Estimates for ideal, clean interfaces

surrogate r2SCAN+rVV10 predicts that the CaF2 (110)/Ca (001) interface (remark: this method failed a lab check: a work of adhesion's change between two substrates) has an ideal work of separation (W_sep) of 0.6 J/m².
surrogate r2SCAN+rVV10 gives TiSi2 (001) (Cmcm)/Co2Si (100) a separation work of 5.06 J/m².